Estimates, from a fitted model

Each compound, then its ML-estimated Debye temperature [K]
Fe0.5985Zn0.0315Ni0.32Co0.05: 416
Nd2Nb3Si4: 404
LaPt3B: 261
HfGd2Pb: 180
CeMo2Si2N: 419
C12H17SO6: 323
Ge0.97Fe0.03Te: 215
B2W5Ge: 404